- rhombohedral In₃Pt₄ (R-3): ML-r2SCAN product of resistivity and mean free path 19.1 ×10⁻¹⁶ Ω m²
- Rb₂S₅(001)/KYS₂(0001) interface: ML-r2SCAN+rVV10 with HSE06 band edges conduction-band offset (Rb₂S₅ minus KYS₂) -1.22 eV